Estimates for ideal, clean interfaces

surrogate r2SCAN+rVV10 predicts that P63/mmc RhTe(10-11) on I41md NbAs(101) has a work of interfacial separation of 2.25 J/m2.

surrogate r2SCAN+rVV10 predicts that V (110) on WB (110) (remark: this method has passed no lab check, and failed one on pairs that react) has a work of separation (WoS) of 5.35 J/m2.